Estimates for ideal, clean interfaces

Q: What does estimated r2SCAN+rVV10 give for P6/mmm CoSn(0001) on C2/m CuNbO3(021) (remark: this method failed a lab check: work of separation)?
A: The interface separation energy is 1.33 J m-2.

Task: estimate the estimated r2SCAN+rVV10 result for Fm-3m Co2FeAl(110) on Fddd TiSi2(111).
Answer: interface separation energy 3.31 J m-2